Estimates for ideal, clean interfaces

Formula & Theory & Remark & Work of separation [J/m²] \\
\hline
Fm-3m PaAs(100) on Fm-3m HoAs(100) & ML-predicted r2SCAN+rVV10 & - & 2 \\
P2$_1$/c NdPO$_4$ (001) with a Fm-3m CdO (100) overlayer & ML-predicted r2SCAN+rVV10 & - & 0.77 \\
Cmcm CaAg(010) on P63/mmc Zn(10-10) & ML-predicted r2SCAN+rVV10 & - & 1.56 \\
Fm-3m Pd(110) on P31c Si3N4(10-10) & ML-predicted r2SCAN+rVV10 & this method failed a lab check: work of separation & 2.58 \\
R-3m MoB2(10-14) on I4/mmm Y2BiO2(101) & ML-predicted r2SCAN+rVV10 & - & 1.42 \\
Pmn2$_1$ Cu$_2$ZnSiS$_4$ (010) with a P-3m1 SnS$_2$ (0001) overlayer & ML-predicted r2SCAN+rVV10 & - & 0.36 \\
P43212 SiO2(001) on Fm-3m MgS(100) & ML-predicted r2SCAN+rVV10 & - & 1.65 \\
R-3m Ca$_2$PI (10-14) with a F-43m AlP (100) overlayer & ML-predicted r2SCAN+rVV10 & - & 1.03 \\
Fm-3m Pt (100) with a P4/nmm HfSiS (001) overlayer & ML-predicted r2SCAN+rVV10 & - & 2.06 \\
Pm-3m YbHg(110) on P63/mmc Ti(10-11) & ML-predicted r2SCAN+rVV10 & - & 2.59 \\
Cmcm NiB (111) with an I4/mcm Mo$_2$B (001) overlayer & ML-predicted r2SCAN+rVV10 & - & 5.07 \\
Cr (110)/CuAl2-type Ni$_2$B (101) interface & ML-predicted r2SCAN+rVV10 & this method has passed no lab check, and failed one on pairs that react & 4.58 \\
P-3m1 Pd$_3$P$_2$S$_8$ (0001) with an Im-3m W (110) overlayer & ML-predicted r2SCAN+rVV10 & this method failed a lab check: work of separation & 1.49 \\
Immm RbO (011) with a R-3c InF$_3$ (10-14) overlayer & ML-predicted r2SCAN+rVV10 & - & 0.76 \\
Fd-3m LaRu$_2$ (110) with a P-31m Ta$_2$N (10-10) overlayer & ML-predicted r2SCAN+rVV10 & - & 4.17 \\
CuZn (110)/FeB-type TiSi (110) interface & ML-predicted r2SCAN+rVV10 & this method has passed no lab check, and failed one on pairs that react & 2.47 \\
Fm-3m Na$_2$Te (110) with a R-3c Zr$_3$O (0001) overlayer & ML-predicted r2SCAN+rVV10 & this method failed a lab check: work of separation & 1.13 \\
I41md NbP(001) on I41/a HfGeO4(001) & ML-predicted r2SCAN+rVV10 & this method failed a lab check: work of separation & 2.68 \\
Pm-3m SrTiO3(100) on Fm-3m AgCl(100) & ML-predicted r2SCAN+rVV10 & - & 1.05 \\
Pm-3m KHgF3(100) on F-43m ScNiSb(100) & ML-predicted r2SCAN+rVV10 & - & 3.01 \\
P6$_2$22 TaGe$_2$ (10-10) with a C2/m TaAs$_2$ (20-1) overlayer & ML-predicted r2SCAN+rVV10 & - & 2.3 \\
R-3m Bi (01-12) with a Fd-3m YIr$_2$ (111) overlayer & ML-predicted r2SCAN+rVV10 & - & 2.44 \\
Fm-3m LaH2(110) on P-4m2 InGaAs2(100) [zincblende (110)] & ML-predicted r2SCAN+rVV10 & this method failed a lab check: work of separation & 1.96 \\
Pnnm PtGe2(010) on P21/c MoO2(100) & ML-predicted r2SCAN+rVV10 & - & 1.13 \\